# Approximate values from a learned model for materials that may not exist

With ML-r2SCAN+rVV10, we obtain for AuZnS4 [No. 12] an absorptive part ε_2 of the interband dielectric function averaged from 800 to 2500 nm of 6.4. Calculations on Ba3Rh3Ge [Cmcm] with ML-DFT-r2SCAN yield an absorptive part ε_2 of the interband dielectric function averaged from 800 to 2500 nm of 25.2. Calculations on Zr8Co2Rh [C2/m] with ML-DFT-r2SCAN yield an absorptive part ε_2 of the interband dielectric function averaged from 800 to 2500 nm of 45.6. Calculations on PdRh2Ag [No. 65] with ML-DFT-r2SCAN yield an absorptive part ε_2 of the interband dielectric function averaged from 800 to 2500 nm of 67.3. With ML-DFT-r2SCAN, we obtain for YCoNi6 [No. 123] an absorptive part ε_2 of the interband dielectric function averaged from 800 to 2500 nm of 48.2. With ML-DFT-r2SCAN, we obtain for Ti4AuAlN2 [P-6m2] an absorptive part ε_2 of the interband dielectric function averaged from 800 to 2500 nm of 40.2. With ML-DFT-r2SCAN, we obtain for TiTa2Si2 [C2/m] an absorptive part ε_2 of the interband dielectric function averaged from 800 to 2500 nm of 41.4. Calculations on Nd4SnTe3 [No. 65] with ML-r2SCAN+rVV10 yield an absorptive part ε_2 of the interband dielectric function averaged from 800 to 2500 nm of 5.2. With ML-DFT-r2SCAN, we obtain for Ru3Pt [No. 194] an absorptive part ε_2 of the interband dielectric function averaged from 800 to 2500 nm of 74.2. Calculations on Nb5ZnGa2 [No. 140] with ML-DFT-r2SCAN yield an absorptive part ε_2 of the interband dielectric function averaged from 800 to 2500 nm of 42.6. Calculations on Sr6Ga2Ag2Sn3Ge [Imm2] with ML-DFT-r2SCAN yield an absorptive part ε_2 of the interband dielectric function averaged from 800 to 2500 nm of 13.0. Calculations on Ti6Sn2P [P-62m] with ML-DFT-r2SCAN yield an absorptive part ε_2 of the interband dielectric function averaged from 800 to 2500 nm of 42.0. With ML-DFT-r2SCAN, we obtain for I2HfRh [No. 99] an absorptive part ε_2 of the interband dielectric function averaged from 800 to 2500 nm of 4.2. Calculations on PtCu [R-3m] with ML-DFT-r2SCAN yield an absorptive part ε_2 of the interband dielectric function averaged from 800 to 2500 nm of 36.5. With ML-DFT-r2SCAN, we obtain for IrGa12Al7 [No. 148] an absorptive part ε_2 of the interband dielectric function averaged from 800 to 2500 nm of 92.5. Calculations on Hf3Mg3Mo12N16 [No. 3] with ML-DFT-r2SCAN yield an absorptive part ε_2 of the interband dielectric function averaged from 800 to 2500 nm of 22.4. With ML-r2SCAN+rVV10, we obtain for Ba2RhN [No. 123] an absorptive part ε_2 of the interband dielectric function averaged from 800 to 2500 nm of 10.7. With ML-DFT-r2SCAN, we obtain for Tm3MgIr4 [No. 146] an absorptive part ε_2 of the interband dielectric function averaged from 800 to 2500 nm of 43.3. With ML-DFT-r2SCAN, we obtain for Mg6Si2N [No. 225] an absorptive part ε_2 of the interband dielectric function averaged from 800 to 2500 nm of 7.4. Calculations on Al2Cd4SnHgBi6 [No. 149] with ML-r2SCAN+rVV10 yield an absorptive part ε_2 of the interband dielectric function averaged from 800 to 2500 nm of 35.9. With ML-DFT-r2SCAN, we obtain for LaSc4Sb5 [Immm] an absorptive part ε_2 of the interband dielectric function averaged from 800 to 2500 nm of 12.0. Calculations on SrIrPdP2 [No. 8] with ML-DFT-r2SCAN yield an absorptive part ε_2 of the interband dielectric function averaged from 800 to 2500 nm of 24.9. With ML-DFT-r2SCAN, we obtain for Zr4Sc8V2CrSn6 [C2] an absorptive part ε_2 of the interband dielectric function averaged from 800 to 2500 nm of 28.7. With ML-DFT-r2SCAN, we obtain for ErNbPd6 [No. 123] an absorptive part ε_2 of the interband dielectric function averaged from 800 to 2500 nm of 22.2.